# Learned estimates of DFT results (not simulated directly)

Q: What does ML-r2SCAN meta-GGA give for Pt2GeIn (P2_1/m)?
A: The ΔHf is -0.54 eV per atom.

Task: estimate the ML-r2SCAN meta-GGA result for Al10Cu48Ge4Ir3 (Cmme).
Answer: ΔHf -0.14 eV per atom